All results below come from a machine-learned surrogate that estimates what the named method would give; none is a calculation or measurement. Some random noise has been added.

What does surrogate r2SCAN meta-GGA give for the interfacial work of separation (both surfaces relaxed, impurity retained by the one that binds it more strongly) of tungsten(110) bonded to rutile-structured iridium oxide (100) with 1.2e15 hydrogen atoms per square centimetre in between (remark: not checked against measurements)? 2.6 J/m^2.
Surrogate r2SCAN+rVV10 | the niobium(110)/TiAl-terminated antiperovskite-structured Ti₃AlN(111) interface with 2.3 sulfur atoms per square nanometre (remark: this method has passed no lab check, and failed one on pairs that react) | relaxed work of separation (impurity left on the energetically preferred surface) | 3.7 J/m^2
Modelling a single tellurium atom replacing Si at the plane of contact between strontium monogermanide and silicon(110) (remark: an idealized interface) with surrogate r2SCAN meta-GGA, one finds that the segregation energy (best interface site versus semiconductor bulk, negative values favour pile-up) is about -3.2 eV.
As for beryllium occupying one Ge site at an interface site in the platinum silicide (MnP type)/germanium(110) stack (remark: an idealized interface), the segregation energy per dopant atom with surrogate r2SCAN meta-GGA comes out at -1.3 eV.
In this work, the segregation energy (best interface site versus semiconductor bulk, negative values favour pile-up) for the Mo_i defect at an interface site in the Er₅Si₃ (Mn5Si3 type)/germanium(111) stack (remark: an idealized interface) at the surrogate r2SCAN meta-GGA level is about -3.51 eV.
For the binding energy of the complex (neutral pair from neutral constituents, positive if bound) of the As$_{Ge}$–C$_{Ge}$ center in diamond-cubic Ge (#227), surrogate HSE06 hybrid DFT yields 0.6 eV.
The E_bind (positive if bound) for neutral pair from neutral constituents that surrogate HSE06 hybrid DFT assigns to a defect pair of an Ag dopant on a N site and a C dopant on a N site in orthorhombic N2OSi2 (Cmc2_1) is about 1.5 eV.
In the case of a C–Zr defect pair (C_{Ge}–Zr_{Ge}) in zinc blende SiGe (ordered arrangement of the alloy atoms), the pairing energy (positive if bound) for neutral pair from neutral constituents from surrogate HSE06 hybrid DFT is 0.7 eV.
Property: binding energy (positive if they attract) (between neutral defects); system: the Cr_i–Ti_i complex in ZnTe (F-43m); surrogate HSE06 hybrid DFT value: about 2.2 eV.
[surrogate HSE06 hybrid DFT] The association energy for neutral pair from neutral constituents (isolated defects minus complex) for the platinum–tantalum complex (Pt_Zn–Ta_Ga) in Ga1 In1 O4 Zn1 (No. 10, atomically ordered alloy) is 0.5 eV.
With exchange and correlation described by surrogate HSE06 hybrid DFT, the complex binding energy (sum of the two neutral formation energies minus that of the neutral pair) for a pair of adjacent defects in tungsten disulfide monolayer comprising a vacant S site and a single phosphorus atom replacing S is 0.8 eV.
[surrogate HSE06 hybrid DFT] The interstitial detachment energy (cost of moving the added interstitial far from the cluster, all species neutral) for the defect in diamond cubic Si (Fd-3m) made by adding a single scandium interstitial to a vacant site bordered by three C in substitutional positions is about 6.20 eV.
Estimated E_bind (> 0 is attractive) for neutral pair from neutral constituents for the Vac_Al–Nbᵢ center in aluminum arsenide (surrogate HSE06 hybrid DFT): 4.78 eV.
The surrogate HSE06 hybrid DFT result for the association energy (neutral defects, isolated defects minus complex) of the N-P pair (N_F–P_F) in fluorite calcium difluoride is 5.2 eV.
Here the solute segregation energy (energy with the dopant at its preferred interface site less that with it in the semiconductor) for an interstitial lithium atom at the plane of contact between Lu₃Si₅ and germanium(001) (remark: an idealized interface) is given by surrogate r2SCAN meta-GGA as -0.7 eV.
In surrogate HSE06 hybrid DFT, the binding energy (positive if they attract) (between neutral defects) associated with Te incorporated on the Se sublattice paired with the Hf interstitial in cubic ZnSe is 0.2 eV.
